Machine-learning estimates, not calculations

| Crystal | Symmetry | System | Functional | Result |
|---|---|---|---|---|
| bixbyite In2O3 | Ia-3 | aluminum replacing indium paired with phosphorus replacing oxygen | ML-HSE06 | binding energy (positive if they attract) (Fermi level at mid-gap) 1.2 eV |
| wurtzite AlN | - | potassium replacing aluminum paired with silicon replacing aluminum | ML-estimated HSE06 | binding energy (positive if they attract) (K_Al(0) + Si_Al(+1) → K_Al–Si_Al(+1)) 0.63 eV |
| hexagonal GeO2 | - | silicon replacing germanium paired with a potassium interstitial | estimated HSE06 | binding energy (positive if they attract) (Fermi level at mid-gap) 0.01 eV |
| diamond cubic Si | - | lithium interstitial paired with a manganese interstitial | ML-predicted HSE06 | binding energy (positive if they attract) (Li_i(+1) + Mn_i(0) + e⁻ → Li_i–Mn_i(0)) 0.49 eV |
| 2H-WSe2 | - | iron interstitial paired with an oxygen interstitial | ML-estimated HSE06 | binding energy (positive if they attract) (Fe_i(+1) + O_i(-2) → Fe_i–O_i(-1)) 1.08 eV |
| 2H-MoS2 | - | fluorine replacing sulfur paired with yttrium replacing molybdenum | surrogate HSE06 | binding energy (positive if they attract) (F_S(+1) + Y_Mo(-1) → F_S–Y_Mo(0)) 1.58 eV |
| 4H-SiC | - | hafnium replacing carbon paired with an oxygen interstitial | estimated HSE06 | binding energy (positive if they attract) (Hf_C(+2) + O_i(0) → Hf_C–O_i(+2)) 1.81 eV |
| α-quartz SiO2 | P3221 | phosphorus replacing silicon paired with a hydrogen interstitial | estimated HSE06 | binding energy (positive if they attract) (Fermi level at the valence band's top) -1.18 eV |
| InGaZnO4 | P2/m | lanthanum replacing gallium paired with lithium replacing zinc, modeled as an ordered alloy | surrogate HSE06 | binding energy (positive if they attract) (La_Ga(0) + Li_Zn(0) → La_Ga–Li_Zn(0)) 0.41 eV |
| wurtzite ZnO | - | tin replacing zinc paired with a carbon interstitial | estimated HSE06 | binding energy (positive if they attract) (Sn_Zn(+2) + C_i(+2) → Sn_Zn–C_i(+4)) -1.95 eV |
| wurtzite GaN | - | lanthanum replacing gallium paired with lithium replacing gallium | surrogate HSE06 | binding energy (positive if they attract) (La_Ga(0) + Li_Ga(-2) → La_Ga–Li_Ga(-2)) 0.28 eV |
| diamond-cubic Ge | - | sulfur at a substitutional site paired with a manganese interstitial | ML-predicted HSE06 | binding energy (positive if they attract) (S_Ge(0) + Mn_i(+1) → S_Ge–Mn_i(+1)) 1.44 eV |
| monoclinic HfO2 | P21/c | rhenium replacing hafnium paired with silicon replacing hafnium | surrogate HSE06 | binding energy (positive if they attract) (Re_Hf(+3) + Si_Hf(0) → Re_Hf–Si_Hf(+3)) 0.88 eV |
| diamond (C) | - | bismuth at a substitutional site paired with interstitial carbon | ML-predicted HSE06 | binding energy (positive if they attract) (Bi_C(0) + C_i(0) → Bi_C–C_i(0)) 3.56 eV |
| m-ZrO2 | - | carbon replacing oxygen paired with indium replacing zirconium | ML-predicted HSE06 | binding energy (positive if they attract) (C_O(+4) + In_Zr(-1) → C_O–In_Zr(+3)) 1.57 eV |
| BN | F-43m | iron replacing boron paired with rhenium replacing boron | ML-predicted HSE06 | binding energy (positive if they attract) (Fe_B(-1) + Re_B(0) → Fe_B–Re_B(-1)) 1.49 eV |
| Cu2O | Pn-3m | Y on Cu's site next to Y on Cu's site | ML-HSE06 | binding energy (positive if they attract) (Fermi level at mid-gap) -0.19 eV |
| corundum (Al2O3) | - | germanium replacing aluminum paired with strontium replacing aluminum | ML-predicted HSE06 | binding energy (positive if they attract) (Ge_Al(+1) + Sr_Al(0) → Ge_Al–Sr_Al(+1)) 0.41 eV |
| zinc-blende GaAs | - | oxygen replacing arsenic paired with phosphorus replacing gallium | estimated HSE06 | binding energy (positive if they attract) (O_As(+1) + P_Ga(0) → O_As–P_Ga(+1)) 1.79 eV |
| rutile SnO2 | P42/mnm | Hf on Sn's site next to In on Sn's site | ML-HSE06 | binding energy (positive if they attract) (between neutral defects) 0.33 eV |